Estimates for ideal, clean interfaces

[ML-estimated r2SCAN+rVV10] Co2Al9 (001) [P21/c]/MoTe2 (001) [P21/m] interface: separation work = 0.8 J/m2
[ML-estimated r2SCAN+rVV10] WB2 (0001) [P63/mmc]/Cs2S3 (110) [Cmc21] interface (remark: this method failed a lab check: work of separation): separation work = 1.5 J/m2
[ML-estimated r2SCAN+rVV10] I4/mmm Pt2Si(101) on Pm-3m MgAu(111): separation work = 2.3 J/m2
[ML-estimated r2SCAN+rVV10] Fm-3m Co2MnSi(111) on I-42d CuInSe2(101) (remark: this method failed a lab check: work of separation): separation work = 2.3 J/m2
[ML-estimated r2SCAN+rVV10] NiTe2 (0001) [P-3m1]/TiTe2 (0001) [P-3m1] interface: separation work = 0.4 J/m2
[ML-estimated r2SCAN+rVV10] Mg(0001) on VN(001) (rock salt structure) (remark: this method has passed no lab check, and failed one on pairs that react): ideal work of separation (W_sep) = 1.5 J/m2
[ML-estimated r2SCAN+rVV10] Ta2C (01-11) [P-3m1]/Be (10-11) [P63/mmc] interface: separation work = 3.6 J/m2
[ML-estimated r2SCAN+rVV10] LiCoO2 (10-14) [R-3m]/SrZrO3 (001) [Pnma] interface: separation work = 1.2 J/m2